Machine-learning estimates for materials that may not exist.

ML-DFT (r2SCAN) gives BaHo2SrO5 (Pnma, no. 62) a summed IR intensity ΣI_IR of 7091 km/mol.
ML-r2SCAN+rVV10 and r2SCAN gives Mg3MnAl4Se2S8 (Cc, no. 9) a summed IR intensity ΣI_IR of 6568 km/mol.
ML-DFT (r2SCAN) gives Zn5Ta4O15 (Fmm2, no. 42) a summed IR intensity ΣI_IR of 29715 km/mol.
ML-DFT (r2SCAN) predicts that InPO4 (P21/c, no. 14) has a summed IR intensity ΣI_IR of 4485 km/mol.
ML-r2SCAN+U and HSE06 predicts that La9In3SiSeO19 (P-1, no. 2) has a summed IR intensity ΣI_IR of 27080 km/mol.
ML-DFT (r2SCAN) predicts that Pb2Bi2Po2S3 (C2/c, no. 15) has a summed IR intensity ΣI_IR of 7733 km/mol.
ML-r2SCAN+rVV10 and r2SCAN gives MgB2Te2Se2 (C2, no. 5) a summed IR intensity ΣI_IR of 2524 km/mol.
ML-r2SCAN+U and HSE06 predicts that YTlMoO5 (I41/a, no. 88) has a summed IR intensity ΣI_IR of 6719 km/mol.
ML-r2SCAN+rVV10 and r2SCAN gives KRbIn2Se4 (P-1, no. 2) a summed IR intensity ΣI_IR of 1055 km/mol.
ML-DFT (r2SCAN) gives SrTaF7 (P21/m, no. 11) a summed IR intensity ΣI_IR of 2576 km/mol.
ML-DFT (r2SCAN) gives YHo3S6 (P21/m, no. 11) a summed IR intensity ΣI_IR of 5167 km/mol.
ML-r2SCAN+rVV10 and r2SCAN gives K2CO3 (C2/m, no. 12) a summed IR intensity ΣI_IR of 2799 km/mol.
ML-DFT (r2SCAN) gives Al2GeO5 (Pnma) a summed IR intensity ΣI_IR of 5646 km/mol.
ML-r2SCAN+rVV10 and r2SCAN gives CsKLaYO4 (P-1, no. 2) a summed IR intensity ΣI_IR of 5113 km/mol.
ML-r2SCAN+rVV10 and r2SCAN predicts that Ga4SnSb2S (I-42m) has a summed IR intensity ΣI_IR of 1619 km/mol.
ML-DFT (r2SCAN) gives Li3POSe3 (Cmc21, no. 36) a summed IR intensity ΣI_IR of 3347 km/mol.
ML-DFT (r2SCAN) predicts that In2SiSe (I-42d, no. 122) has a summed IR intensity ΣI_IR of 916 km/mol.
ML-DFT (r2SCAN) predicts that Cd2Rh2O2Se3 (C2/m, no. 12) has a summed IR intensity ΣI_IR of 3433 km/mol.
ML-r2SCAN+U and HSE06 predicts that Sn7Mn4O15 (P21/c, no. 14) has a summed IR intensity ΣI_IR of 21631 km/mol.
ML-DFT (r2SCAN) predicts that Mg6CdCaO8 (P4/mmm, no. 123) has a summed IR intensity ΣI_IR of 10797 km/mol.
ML-DFT (r2SCAN) predicts that BaV2O6 (P212121, no. 19) has a summed IR intensity ΣI_IR of 9666 km/mol.
ML-r2SCAN+U and HSE06 predicts that CrTi2F9 (C2, no. 5) has a summed IR intensity ΣI_IR of 5878 km/mol.
ML-DFT (r2SCAN) predicts that CaZrV2O8 (P-3m1, no. 164) has a summed IR intensity ΣI_IR of 15689 km/mol.
ML-r2SCAN+U and HSE06 gives CoCrTeO6 (P21212, no. 18) a summed IR intensity ΣI_IR of 7104 km/mol.
ML-DFT (r2SCAN) gives Ba5B8Zn4O21 (C2/m) a summed IR intensity ΣI_IR of 25404 km/mol.
ML-r2SCAN+U and HSE06 gives V2O3F (C2) a summed IR intensity ΣI_IR of 6770 km/mol.
ML-DFT (r2SCAN) gives Be5Zn7AsP7 (P212121, no. 19) a summed IR intensity ΣI_IR of 7970 km/mol.
ML-DFT (r2SCAN) predicts that AgGe2Si21O48 (P1) has a summed IR intensity ΣI_IR of 36178 km/mol.
ML-DFT (r2SCAN) gives Zn(NO3)2 (R3, no. 146) a summed IR intensity ΣI_IR of 4498 km/mol.
ML-DFT (r2SCAN) gives BeCoSiO4(OH) (P21/c, no. 14) a summed IR intensity ΣI_IR of 7132 km/mol.
ML-DFT (r2SCAN) gives SrMg2O3 (Immm, no. 71) a summed IR intensity ΣI_IR of 3413 km/mol.
ML-r2SCAN+rVV10 and r2SCAN gives Y3Au3Sb4 (I-43d, no. 220) a summed IR intensity ΣI_IR of 1388 km/mol.